crystal, space group, case, functional, remark, result
Li3Fe2Ca5O10, I-42d, -, ML-r2SCAN meta-GGA, -, E_form -2.5 eV atom⁻¹
CaTi0.5Sn0.5O3/BaTi0.75Zr0.25O3 grown on SrZr0.25Hf0.75O3(001), -, -, an ML model of a dielectric-dependent hybrid + spin-orbit coupling, this method failed a lab check, ΔEv (CaSn0.5Ti0.5O3 relative to BaZr0.25Ti0.75O3) -0.4 eV
HfScAl4Ir6, I-4m2, -, ML-r2SCAN meta-GGA, -, estimated band-gap energy 0.0 eV
a-SiO2/a-HfO2 (oxide layer: 50% B + 50% Sc), -, -, ML-r2SCAN meta-GGA, a learned potential made the glass; this method failed a lab check; the HfO2 is largely crystalline, Vth change -0.17 V
Na4PbSi2Te6, C2, "phosphorus-on-silicon substitution (P_Si), at the chemical potential limit most favorable to the defect", ML-r²SCAN with HSE06 band edges, further charges may be stable, defect formation energy at mid-gap 1.2 eV
CeMoN3, Pnma, -, ML-r2SCAN meta-GGA, -, intraband plasma frequency 2.1 eV
K2Ni2SeS2O12, P2_13, at a temperature of 300 K, ML-r²SCAN+U, -, κL (isotopically pure) 1.2 W/mK
LuScO3, P63cm, -, ML-r2SCAN meta-GGA, -, E_form -3.8 eV atom⁻¹
aluminum fluoride, R-3c, "silicon-on-aluminum substitution (Si_Al), at the chemical potential limit most favorable to the defect", ML-r²SCAN with HSE06 band edges, further charges may be stable, defect formation energy at mid-gap -0.1 eV
ErMg(100) [Pm-3m]/Cu2CdGeSe4(001) [I-42m] interface, -, -, ML-r²SCAN+rVV10 with HSE06 band edges, this method failed a lab check; 4f levels left out, n-SBH 0.4 eV
amorphous Ga55Sn39B6 oxide, -, -, ML-r2SCAN meta-GGA, a learned potential made the glass, static dielectric constant 13
ScTi3Al8Co4, Pca2_1, -, ML-r2SCAN meta-GGA, -, B0 134 GPa
V2Zn6Cu18MoPt4, P-1, "neutral missing platinum atom (Va_Pt), Pt-rich", ML-r2SCAN meta-GGA, -, formation energy 1.9 eV
amorphous La0.58Ta0.27Hf0.1Al0.05Ox, -, -, ML-r²SCAN+rVV10, a learned potential made the glass, density (d) 7.0 g/cm^3
LaZn4GaAg2S8, P-1, Nb on Ga's site, ML-r²SCAN with HSE06 band edges, further charges may be stable, trap level Et − Ev (0/-) 2.5 eV
(001) SnSiSe surface, Pnna, -, ML-r²SCAN+rVV10, -, ionisation energy 5.3 eV